{"compound": "TiHfAs4Se4O6", "space_group": "P-1, no. 2", "method": "ML-r2SCAN", "static dielectric constant": 19.0}
{"compound": "LiGeP3O9", "space_group": "P-1, no. 2", "method": "ML-r²SCANh", "static dielectric constant": 8.4}
{"compound": "ZnSr2AsP", "space_group": "Cmc21, no. 36", "method": "ML-r²SCAN and r²SCAN+rVV10", "static dielectric constant": 16.3}
{"compound": "Po3GeS4", "space_group": "Pm, no. 6", "method": "ML-r²SCAN and r²SCAN+rVV10", "static dielectric constant": 32.6}
{"compound": "Mg3Se2O", "space_group": "Cc, no. 9", "method": "ML-r²SCAN and r²SCAN+rVV10", "static dielectric constant": 7.2}
{"compound": "CrNa2H2F8", "space_group": "P2/c, no. 13", "method": "ML-r²SCAN+U+rVV10 and HSE06", "static dielectric constant": 5.40}
{"compound": "PdGeSe3", "space_group": "C2/m, no. 12", "method": "ML-r²SCAN and r²SCAN+rVV10", "static dielectric constant": 10.3}
{"compound": "ZrHf3La4O14", "space_group": "P-1, no. 2", "method": "ML-r2SCAN", "static dielectric constant": 28.5}
{"compound": "Bi7Na4Rb4Cs16P", "space_group": "P-42m, no. 111", "method": "ML-r²SCAN and r²SCAN+rVV10", "static dielectric constant": 12.7}
{"compound": "VBiO4", "space_group": "I41/amd, no. 141", "method": "ML-r²SCANh", "static dielectric constant": 51.8}
{"compound": "RaV2O6", "space_group": "P21/c", "method": "ML-r2SCAN", "static dielectric constant": 31.3}
{"compound": "NiNa2C4", "space_group": "C2/m, no. 12", "method": "ML-HSE06", "static dielectric constant": 8.2}